To the reader: each result here is what a machine-learned model estimates the named functional would give, not a calculation or measurement. Some random noise has been added.

In estimated HSE06, the binding energy for neutral defects (energy released on pairing) associated with the tellurium–tantalum complex (Te_Si–Ta_Si) in diamond cubic silicon (Fd-3m) is 1.60 eV.
With the estimated HSE06 functional, the binding energy (positive if bound) for neutral pair from neutral constituents for the Fe-Mo pair (Fe_B–Mo_i) in c-BN works out to about 2.0 eV.
Here the neutral-interstitial binding energy for C at an interstitial site bound to a monovacancy with three P substituted in its first shell in diamond cubic Si (Fd-3m) is given by estimated HSE06 as about 2.4 eV.
Estimated HSE06 E_bind (neutral defects, positive = bound) for the N_Ge–W_i pair in Ge (germanium): 3.1 eV.
